| compound | symmetry | system | theory | result |
|---|---|---|---|---|
| trigonal Zr6Tc5Au | P-3m1, no. 164 | (0001) facet | ML-r2SCAN meta-GGA | work function Φ 3.98 eV |
| monoclinic MoIF | P21/m, no. 11 | - | ML-r2SCAN+rVV10 | hole eff. mass 1.32 m_e |
| amorphous AsS (atomic ratio As:S = 52:48) | - | - | an ML model of a learned potential | mass density ρm 3.27 g/cm³ |
| Li2O (111)/FeSe2 (001) heterointerface | - | - | ML-r2SCAN+rVV10 with HSE06 band edges | valence band discontinuity ΔEv (positive if higher in the film) -0.95 eV |